Estimates from a network trained on simulations for materials that may not exist (not calculations):

With ML-DFT (r2SCAN), we obtain for Mn4Co2Cu3Rh5 [P-3m1] an atomic volume of 13 Å3/atom.

Calculations on Ag2MnGeTe2S2 [Fmm2] with ML-DFT (r2SCAN) yield an atomic volume of 26 Å3/atom.

With ML-DFT (r2SCAN), we obtain for Ta5Mo4B [P4/mmm] an atomic volume of 16 Å3/atom.

With ML-r²SCAN+rVV10, we obtain for K3Na2Zn2I5Cl4 [P-3m1] an atomic volume of 34 Å3/atom.